According to ML-r²SCAN, TiOsGeP in P4/nmm has a width of the hyperbolic region of 0.000 eV.
At the ML-r²SCAN level, Ti2Mn10Pd7Au intermetallic in I4/mmm, no. 139 shows a width of the hyperbolic region of 0.000 eV.
At the ML-r²SCAN level, the nickel copper boride Ni9Cu3B5 in P-62m, no. 189 shows a width of the hyperbolic region of 0.000 eV.
At the ML-r²SCAN level, LaIn2Pd4Al in R-3m shows a width of the hyperbolic region of 0.000 eV.
At the ML-r²SCAN level, Zr4PtBi2 in I4/mcm shows a width of the hyperbolic region of 0.000 eV.
At the ML-r²SCAN level, RuRh5In4 intermetallic in P3m1, no. 156 shows a width of the hyperbolic region of 0.000 eV.
According to ML-r²SCAN, Ca4Zn3NiSn4 intermetallic in P6_3/mmc, no. 194 has a width of the hyperbolic region of 0.004 eV.
At the ML-r²SCAN level, the platinum tin antimonide Pt3Sn2Sb in Cmcm, no. 63 shows a width of the hyperbolic region of 0.000 eV.
According to ML-r²SCAN, ScMg3Rh4 in P4/mmm has a width of the hyperbolic region of 0.000 eV.
At the ML-r²SCAN level, TeIrPdGa in I-4m2 shows a width of the hyperbolic region of 0.000 eV.
According to ML-r²SCAN, Ti6Sn3TeMo6 in Pmmm has a width of the hyperbolic region of 0.000 eV.
At the ML-r²SCAN level, Zr5In4Al intermetallic in P4/mmm, no. 123 shows a width of the hyperbolic region of 0.000 eV.
According to ML-r²SCAN, Zr2ScPd intermetallic in P4/mmm, no. 123 has a width of the hyperbolic region of 0.000 eV.
At the ML-r²SCAN level, the platinum cobalt silicide Pt2CoSi in C2/m, no. 12 shows a width of the hyperbolic region of 0.000 eV.
At the ML-r²SCAN level, Ca2CoPd intermetallic in Pmc2_1, no. 26 shows a width of the hyperbolic region of 0.000 eV.
At the ML-r²SCAN level, the scandium hafnium nitride ScHf2N in Cmmm, no. 65 shows a width of the hyperbolic region of 0.000 eV.
According to ML-r²SCAN, Y3Mg3Ag2Ga intermetallic in P-62m, no. 189 has a width of the hyperbolic region of 0.000 eV.
At the ML-r²SCAN level, SrLaNi4In2 intermetallic in P-6m2, no. 187 shows a width of the hyperbolic region of 0.000 eV.
According to ML-r²SCAN, the magnesium indium germanide Mg5In2Ge2 in Cmce, no. 64 has a width of the hyperbolic region of 0.000 eV.
According to ML-r²SCAN, the scandium molybdenum carbide ScMoC2 in P6_3/mmc, no. 194 has a width of the hyperbolic region of 0.000 eV.
According to ML-r²SCAN, CaYAu in I4mm has a width of the hyperbolic region of 0.000 eV.
At the ML-r²SCAN+rVV10 level, the lanthanum manganese boride LaMnB in P4/nmm, no. 129 shows a width of the hyperbolic region of 0.000 eV.
According to ML-r²SCAN, TmTeC in P6_3/mmc, no. 194 has a width of the hyperbolic region of 0.237 eV.
According to ML-r²SCAN, Ca4Zn3Au in P4/mmm has a width of the hyperbolic region of 0.000 eV.